According to ML-r²SCAN, a (110) slab of ordered Al1.5In0.5O3 [Cmc21, No. 36] has an E_vac − E_VBM of 7.0 eV. At the ML-r²SCAN level, a (11-20) slab of K3Cd7InSn6Sb10 [R3c, No. 161] shows an E_vac − E_VBM of 4.1 eV. According to ML-r2SCAN+rVV10, a (100) slab of C16H12Cd3N2O16 [P-1, No. 2] has an E_vac − E_VBM of 6.6 eV. According to ML-r²SCAN, a (10-10) slab of Al5C3N [P63/mmc, No. 194] has an E_vac − E_VBM of 4.3 eV. At the ML-r2SCAN+rVV10 level, a (101) slab of tetragonal HfO2 shows an E_vac − E_VBM of 7.3 eV. At the ML-r2SCAN+rVV10 level, the (101) surface of C17H18ClNO [P-1] shows an E_vac − E_VBM of 5.4 eV. At the ML-r²SCAN level, a (100) slab of copper tantalum sulfide Cu3TaS4 [Pmn21, No. 31] shows an E_vac − E_VBM of 5.4 eV. According to ML-r²SCAN, the (20-1) surface of KNa3Mg16P12 [Cm] has an E_vac − E_VBM of 3.6 eV. According to ML-r2SCAN+rVV10, the (010) surface of MgAl2SiN4 [Pc] has an E_vac − E_VBM of 5.1 eV. According to ML-r2SCAN+rVV10, a (001) slab of KGeNbO5 [P-1, No. 2] has an E_vac − E_VBM of 6.0 eV. At the ML-r2SCAN+rVV10 level, a (001) slab of strontium yttrium oxide SrY2O4 [P-4m2, No. 115] shows an E_vac − E_VBM of 5.4 eV. At the ML-r2SCAN+rVV10 level, a (10-1) slab of Ra3SrCa2Ni3O12 [P21/m, No. 11] shows an E_vac − E_VBM of 3.7 eV. At the ML-r2SCAN+rVV10 level, the (111) surface of Pb8S11 [C2] shows an E_vac − E_VBM of 5.1 eV. According to ML-r2SCAN+rVV10, the (21-30) surface of Li2Tl4O7 [P-31m] has an E_vac − E_VBM of 6.3 eV. According to ML-r²SCAN, the (11-1) surface of Cs9Tl3GaFe3O12 [C2/m] has an E_vac − E_VBM of 2.6 eV. According to ML-r2SCAN+rVV10, the (100) surface of MgCa2Se3 [Cmc21] has an E_vac − E_VBM of 5.7 eV. According to ML-r²SCAN, a (101) slab of sodium technetium oxide NaTcO4 [I41/a, No. 88] has an E_vac − E_VBM of 7.5 eV. According to ML-r²SCAN, a (02-21) slab of (CO2)3(Cl2) [R-3c, No. 167] has an E_vac − E_VBM of 7.7 eV. At the ML-r2SCAN+U+rVV10 level, a (10-11) slab of calcium nickel fluoride CaNi2F6 [P-31m, No. 162] shows an E_vac − E_VBM of 7.5 eV. At the ML-r2SCAN+rVV10 level, the (120) surface of ZnGa4As4Te [I-4] shows an E_vac − E_VBM of 5.2 eV. At the ML-r²SCAN level, a (110) slab of silver holmium selenide AgHoSe2 [I-42d, No. 122] (remark: 4f levels left out) shows an E_vac − E_VBM of 5.8 eV. According to ML-r²SCAN, a (112) slab of BP [P42/mnm, No. 136] has an E_vac − E_VBM of 5.4 eV. At the ML-r2SCAN+rVV10 level, a (001) slab of calcium tin sulfide CaSnS2 [I41/amd, No. 141] shows an E_vac − E_VBM of 4.2 eV. According to ML-r²SCAN, the (11-1) surface of CsLi2LuTe3 [C2/m] has an E_vac − E_VBM of 4.5 eV.